Estimated by a model fitted to DFT

Formula	System	Functional	Result
2H-WSe2	defect pair of a C substitutional on Se and a K interstitial defect	estimated DFT-HSE06	E_bind ((C(Se)-K(i))^+1 formed from C(Se)^0 + K(i)^+1, > 0 is attractive) 0.31 eV
rutile SnO2	defect pair of a Ca substitutional on Sn and a H interstitial defect	surrogate DFT-HSE06	E_bind (EF at the CBM, > 0 is attractive) 1.4 eV